Estimates, from a fitted model

# ML-estimated ionization energy [eV]; ML-estimated E_g [electron volts]
SnCl0.6Br3.4 is 7.87 3.54
RbSnCl3 is 6.53 3.45
KRbSe is 3.69 2.47
CdPtO3 is 6.52 1.77
Zn1.6Sn0.4N2 is 5.52 1.49
Cs3As2F9 is 7.51 5.49
RbBiSn4S4N4 is 5.36 1.62
GaI3Cl6 is 7.48 2.18